Neural-network predictions for materials that may not exist (not first-principles results).

Q: What does ML-r²SCAN+rVV10 give for an Ag(111) contact to 1L-GaTe?
A: The unrelaxed work of separation is 0.62 J/m².

Q: What does ML-r²SCAN+rVV10 give for monolayer ZrNCl on W(110)?
A: The unrelaxed work of separation is 0.42 J/m².